Estimates, from a fitted model

# ML-estimated volume per atom [Å³]; ML-estimated Youngs modulus [GPa]; ML-estimated enthalpy of formation from the elements [eV per atom]
TbAl9Fe3.99Rh0.01Si6 is 14.4 215 -0.36
Sr3Al2N4 is 15.5 135 -1.22
Na3ZnH5 is 12.9 40.7 -0.24
NdNiBi is 23 108 -0.79
H6Be8O11 is 7.7 129 -2.29
Pt3InGa2 (#14) is 16.4 157 -0.59
TmAuHg2 is 21 72 -0.57
BO12BrF10 (#14) is 14.0 14.3 -0.76
YCr2Zn2 is 17.6 104 -0.14
Na4Ga3Ge3ClO12 is 15.6 60 -2.13
HfNi4Se4 is 17.2 97 -0.66
Se7H3BrS is 22 18.9 -0.05
Hg2MoS3F4 (#9) is 19.0 33.5 -1.38
Si7H4BrO2F is 17.5 34.4 -0.76
PdS4Cl2O4 is 19.8 21.8 -0.73
NaBa3SbO6 is 16.4 105 -2.59
Mg2Ni3Al (#194) is 14.0 146 -0.35
Rb2SMo2O10 is 16.4 36.3 -1.98
H29C12Cl3O6 is 8.8 20.2 -0.40
C4H10Cl3OHf is 12.4 14.8 -0.57
CsSrP3O9 is 16.0 57 -2.73
YPbPd is 22 107 -0.80
NbMn13 is 12.7 199 -0.07
Hf2CuBi3 is 24 91 -0.27